Surrogate-model predictions (not first-principles results):

According to ML-r2SCAN+rVV10 with HSE06 band edges, ZnSiN2(010) with a LiZn(110) overlayer, fit 2 (remark: this method failed a lab check) has a φBn of 2.36 eV.

According to ML-DFT-r2SCAN, tetragonal La2Pd4AgSb3 (lanthanum palladium silver antimonide) (#115) has a heat of formation of -0.87 eV per atom.

At the ML-r2SCAN+rVV10 level, the HfTe2/GaS monolayer contact shows a rigid work of separation of 0.22 J m-2.

According to ML-DFT-r2SCAN, monoclinic NaPO3 (#15) has a low-frequency dielectric constant of 5.30.

According to ML-RPBE, a (001)-oriented tetragonal Fe2SiS4 surface (#111) has an E_ads(N) from RPBE of 1.85 eV.

At the ML-DFT-r2SCAN level, tetragonal intermetallic YRhAl3 (#107) shows a heat of formation of -0.74 eV per atom.

According to ML-DFT-r2SCAN, the (10-1) surface of monoclinic K3IrO4 (potassium iridium oxide) (#13) has an E_vac − E_VBM of 2.53 eV.

According to ML-r2SCAN+rVV10, aluminum-hydrogen glass (78 at.% Al and 22 at.% H, density 2.341 g/cm³) (remark: a learned potential made the glass) has an energy of formation of 0.10 eV per atom.

At the ML-r2SCAN+rVV10 with HSE06 band edges level, the Mo(111)/SnS2 monolayer contact (remark: this method failed a lab check) shows a φBn of 0.77 eV.

According to ML-DFT-r2SCAN, a (11-20)-oriented trigonal intermetallic Rh2Al3 surface (#164) has a WF of 4.70 eV.

According to ML-DFT-PBEsol, trigonal LiLa2Dy5S10 (lithium lanthanum dysprosium sulfide) (#156) (remark: 4f levels left out) has a predicted VBM–CBM gap of 0.00 eV.

At the ML-r2SCAN+rVV10 level, the (001) surface of monoclinic Y6N5 (yttrium nitride) (#12) shows a WF of 3.71 eV.

According to ML-r2SCAN+rVV10, monoclinic As10H9N (#14) has an electron effective mass m* of 1.10 m0.

According to ML-DFT-r2SCAN, HfNi14Si (P4/mmm) has an ωp of 3.12 eV.

According to ML-DFT-r2SCAN, Li3AlO2 (P-3m1) has a heat of formation of -1.92 eV per atom.

At the ML-r2SCAN+U level, a neutral O vacancy in Mg3NiO4 (I4/mmm) (O-rich) shows an energy of formation of 6.16 eV.

At the ML-r2SCAN+rVV10 level, C3H9TaN6O4 (P-1) shows an effective mass of holes of 7.9 m0.

At the ML model of the study of adsorption in HSE06+D4 (starting from r2SCAN's structures) level, a (100)-oriented tetragonal intermetallic PdCu2Ag surface (#123) shows a H adsorption energy (HSE06+D4) of -0.40 eV.

According to ML-DFT-r2SCAN, Li9Ga4 (C2/m) has a heat of formation of -0.28 eV per atom.

At the ML-DFT-r2SCAN level, tetragonal NbFr2OF5 (#107) shows an electron effective mass m* of 21.2 m0.

According to ML-DFT-r2SCAN, glassy palladium-molybdenum (57 at.% Pd and 43 at.% Mo) (remark: a learned potential made the glass) has a density of 10.69 g cm⁻³.

At the ML-r2SCAN+rVV10 level, Al-terminated Ti2AlC(0001) with a Cu3Au(111) overlayer (remark: this method failed a lab check) shows a separation work of 3.07 J m-2.

According to ML-r2SCAN+rVV10 with HSE06 band edges, MnO2(110) grown on MgF2(100) has a valence band step from the substrate to the film of 3.28 eV.

At the ML-DFT-HSE06 level, tetragonal LiIO2 (#138) shows a predicted VBM–CBM gap of 3.18 eV.